Surrogate-model predictions

compound & space group & case & method & result \\
\hline
hafnon, HfSiO4 & - & complex of one Sn atom in place of a host Si atom and substitutional Hf on the Si site at nearest-neighbour separation & ML-predicted HSE06 & binding energy of the pair in charge state 0 -0.03 eV \\
β-Si3N4 & - & nearest-neighbor pair of substitutional selenium on the nitrogen sublattice and a magnesium atom occupying a silicon site & ML-predicted HSE06 & association energy for Mg_Si(-1) + Se_N(+1) → Mg_Si–Se_N(0) 1.34 eV \\
wurtzite GaN & - & As on N's site next to Te on N's site & estimated HSE06 & binding energy (positive if they attract) (As_N(0) + Te_N(+1) → As_N–Te_N(+1)) 0.07 eV \\
α-quartz SiO2 & - & 1NN complex of interstitial H with Na on the Si sublattice & ML-predicted HSE06 & binding energy (positive if they attract) (Na_Si(0) + H_i(+1) → Na_Si–H_i(+1)) 2.29 eV \\
beta-Ga2O3 & - & first-neighbour pair formed by the N-on-O substitution and one K atom in place of a host Ga atom & surrogate HSE06 & binding energy (attraction positive) for K_Ga(-1) + N_O(+1) → K_Ga–N_O(0) 1.98 eV \\
zinc-blende GaP & F-43m & K_i defect in the first coordination shell of the Na-on-Ga substitution & estimated HSE06 & binding energy in the neutral charge state 2.74 eV \\
cubic Y2O3 & Ia-3 & Be substituting for Y and Y at an interstitial site side by side & ML-HSE06 & binding energy (positive if they attract) (Be_Y(-1) + Y_i(+3) → Be_Y–Y_i(+2)) 2.43 eV \\
litharge-type SnO & - & vacant O site beside C at a Sn site & estimated HSE06 & fixed-charge binding energy (q = 0) 0.57 eV \\
diamond-cubic Ge & - & C_Ge-Cu_Ge complex & ML-estimated HSE06 & binding energy (positive if they attract) (C_Ge(0) + Cu_Ge(-3) → C_Ge–Cu_Ge(-3)) 0.3 eV \\
polar orthorhombic HfO2 & - & substitutional Ca on the Hf sublattice paired with substitutional Re on the Hf sublattice & ML-HSE06 & binding energy of the complex formed via Ca_Hf(-2) + Re_Hf(+1) → Ca_Hf–Re_Hf(-1) 0.49 eV \\
hexagonal La2O3 & - & Si substituting for La and the Se-on-O substitution side by side & ML-predicted HSE06 & stabilization energy of the pair in Se_O(0) + Si_La(+1) → Se_O–Si_La(+1) 1.14 eV \\
baddeleyite (ZrO2) & - & interstitial O with Sr on the Zr sublattice as its nearest neighbour & estimated HSE06 & binding energy associated with Sr_Zr(0) + O_i(+1) → Sr_Zr–O_i(+1) 1.37 eV \\